Surrogate-model predictions

monoclinic HfO2 in No. 14, substitutional beryllium impurity at the hafnium site adjacent to a substitutional aluminum impurity at the hafnium site | surrogate HSE06 | binding energy (positive if they attract) (between neutral defects) 1.5 eV
4H-SiC in No. 186, lithium interstitial adjacent to a substitutional nitrogen impurity at the carbon site | ML-predicted HSE06 | binding energy (positive if they attract) (between neutral defects) 1.25 eV
diamond cubic Si, carbon interstitial adjacent to a substitutional phosphorus impurity | ML-predicted HSE06 | binding energy (positive if they attract) (P_Si(+1) + C_i(-1) + e⁻ → P_Si–C_i(-1)) 1.11 eV
α-Al2O3 in No. 167, copper interstitial adjacent to a substitutional carbon impurity at the aluminum site | surrogate HSE06 (remark: shallow levels aren't counted) | transition level below conduction band (+4/+3) 7.6 eV
alpha-GaN, substitutional yttrium impurity at the gallium site adjacent to a substitutional barium impurity at the gallium site | estimated HSE06 | binding energy (positive if they attract) (Ba_Ga(-1) + Y_Ga(0) → Ba_Ga–Y_Ga(-1)) 0.04 eV
quartz (SiO2) in No. 154, chromium interstitial adjacent to a substitutional arsenic impurity at the oxygen site | ML-HSE06 (remark: shallow levels aren't counted) | transition level above valence band (+4/+3) 0.04 eV
zinc-blende GaAs in F-43m, B on Ga's site next to Cl on As's site | ML-estimated HSE06 | binding energy (positive if they attract) (Fermi level at the valence band's top) 0.05 eV
baddeleyite (ZrO2), iron interstitial adjacent to a substitutional lanthanum impurity at the zirconium site | ML-HSE06 (remark: shallow levels aren't counted) | transition level above valence band (+2/+1) 1.85 eV
diamond-cubic Ge in Fd-3m, N on Ge's site next to Te on Ge's site | ML-HSE06 | binding energy (positive if they attract) (N_Ge(-1) + Te_Ge(+2) → N_Ge–Te_Ge(+1)) 1.77 eV
Si2N2O in Cmc21, Te on N's site next to Y on Si's site | ML-predicted HSE06 | binding energy (positive if they attract) (Te_N(+1) + Y_Si(0) → Te_N–Y_Si(+1)) 1.86 eV
β-Ga2O3 in No. 12, substitutional zinc impurity at the gallium site adjacent to a substitutional lanthanum impurity at the gallium site | ML-HSE06 | binding energy (positive if they attract) (La_Ga(0) + Zn_Ga(-1) → La_Ga–Zn_Ga(-1)) 0.11 eV